Machine-learning estimates, not calculations

Calculations on a single Si atom replacing O next to Sr on the Al sublattice in sapphire (Al2O3) with ML-estimated HSE06 yield a defect-pair binding energy for Si_O(0) + Sr_Al(-1) → Si_O–Sr_Al(-1) of 0.86 eV.
With estimated HSE06, we obtain for the Mn-on-Mo substitution paired with Sr substituting for Mo at nearest-neighbour distance in 2H-MoS2 (P63/mmc) a binding energy (positive if they attract) (Mn_Mo(0) + Sr_Mo(-1) → Mn_Mo–Sr_Mo(-1)) of 0.96 eV.
Calculations on As on O's site next to Na on Ga's site in monoclinic Ga2O3 with ML-HSE06 yield a reaction energy gain for As_O(0) + Na_Ga(-2) → As_O–Na_Ga(-2) of 0.25 eV.
With ML-predicted HSE06, we obtain for Re substituting for Ga and Al at a site normally held by Ga side by side in crystalline InGaZnO4, with Ga and Zn ordered in rows a binding energy at E_F = the valence band's top of -0.07 eV.
Calculations on the Si_B-N_i complex in h-BN (P63/mmc) with ML-HSE06 yield a binding energy of the -2 complex of 2.52 eV.
Calculations on Si on Ga's site next to Te on As's site in zinc-blende GaAs with ML-predicted HSE06 yield a charge-neutral pair binding energy of -0.25 eV.
With ML-HSE06, we obtain for a complex of Si at a site normally held by C and the Sb-on-C substitution at nearest-neighbour separation in C (Fd-3m) a binding energy (positive if they attract) (Sb_C(+1) + Si_C(0) → Sb_C–Si_C(+1)) of -2.56 eV.
With estimated HSE06, we obtain for the Ge_Si-H_i complex in 3C-SiC (F-43m) an energy released by the reaction Ge_Si(0) + H_i(-1) → Ge_Si–H_i(-1) of -0.09 eV.
Calculations on Ca on Sn's site next to interstitial Mn in rutile SnO2 with ML-HSE06 yield an energy gain upon Ca_Sn(-1) + Mn_i(+3) → Ca_Sn–Mn_i(+2) of 3.43 eV.
With estimated HSE06, we obtain for a complex of Be substituting for Hf and Lu in place of one Hf atom in polar orthorhombic HfO2 a complex binding energy for total charge 0 of 1.02 eV.
With ML-estimated HSE06, we obtain for a complex of carbon replacing an oxygen atom and iron replacing a silicon atom in low quartz (SiO2) a E_B (neutral) of 2.6 eV.
Calculations on the La_Hf-S_O complex in Hf0.5Zr0.5O2 in hafnia's polar orthorhombic form, with Hf and Zr in alternate (001) planes with estimated HSE06 yield a charge-conserving binding energy for La_Hf(-1) + S_O(+4) → La_Hf–S_O(+3) of 1.05 eV.
Calculations on Ba on the Ga sublattice with the C-on-Ga substitution as its nearest neighbour in hexagonal GaN with ML-HSE06 yield a binding energy with the Fermi level at mid-gap of 1.59 eV.
Calculations on a phosphorus atom occupying a tellurium site paired with a C_i interstitial in zinc-blende CdTe (F-43m) with estimated HSE06 yield a binding energy (attraction positive) for P_Te(-1) + C_i(0) → P_Te–C_i(-1) of 0.67 eV.
Calculations on a complex of boron replacing an indium atom and yttrium in place of one indium atom in In0.5Ga0.5As, with In and Ga in alternate (001) planes (the real alloy is mostly random) with ML-predicted HSE06 yield a binding energy in the neutral charge state of 0.11 eV.
Calculations on a carbon atom occupying an oxygen site next to scandium on the titanium site in anatase TiO2 with estimated HSE06 yield a E_B (neutral) of 2.67 eV.
With estimated HSE06, we obtain for a vacant N site beside Mn substituting for Al in wurtzite AlN (P63mc) a neutral complex dissociation energy of 3.46 eV.
Calculations on a single Sc atom replacing Zn directly beside the C-on-Se substitution in zinc-blende ZnSe (F-43m) with estimated HSE06 yield a stabilization energy of the pair in C_Se(0) + Sc_Zn(+1) → C_Se–Sc_Zn(+1) of 0.36 eV.
With estimated HSE06, we obtain for substitutional Be on the Ga sublattice paired with Ge in place of one Ga atom in zinc-blende GaSb (F-43m) an equilibrium binding energy at the conduction band's bottom of 0.21 eV.
Calculations on F occupying one Ge site in the first coordination shell of Sb at a site normally held by Ge in germanium with ML-HSE06 yield a binding energy evaluated at mid-gap of 1 eV.
Calculations on an interstitial Zr atom as a nearest neighbour of substitutional Sc on the Zr site in monoclinic ZrO2 with ML-estimated HSE06 yield a fixed-charge binding energy (q = +2) of 1.12 eV.
With ML-estimated HSE06, we obtain for the Sc-on-Si substitution next to an interstitial Cr atom in Si-I a pair binding energy at total charge 0 of 0.86 eV.
With estimated HSE06, we obtain for Fe at an interstitial site directly beside the Na_i defect in argutite (GeO2) an energy gain upon Fe_i(+3) + Na_i(+1) → Fe_i–Na_i(+4) of -0.89 eV.
Calculations on the V_As-H_i complex in zinc-blende AlAs with ML-estimated HSE06 yield a E_B (neutral) of 2.81 eV.
With estimated HSE06, we obtain for a single Ge vacancy adjacent to Sn substituting for Ge in SiGe, ordered as zinc blende (the real alloy is random) a binding energy, neutral complex from neutral partners of 0.46 eV.
Calculations on Ti on La's site next to Ti on La's site in hexagonal La2O3 (P-3m1) with ML-HSE06 yield an association energy for Ti_La(-1) + Ti_La(-1) → Ti_La–Ti_La(-2) of 0.22 eV.
Calculations on the Al-on-In substitution and a single Co interstitial side by side in bixbyite In2O3 with ML-HSE06 yield a fixed-charge binding energy for Al_In(0) + Co_i(+2) → Al_In–Co_i(+2) of 0.42 eV.
Calculations on the nearest-neighbour configuration of the I-on-S substitution and a single Zn atom replacing W in 2H-WS2 (P63/mmc) with ML-HSE06 yield a charge-conserving binding energy for I_S(+1) + Zn_W(-2) → I_S–Zn_W(-1) of 1.34 eV.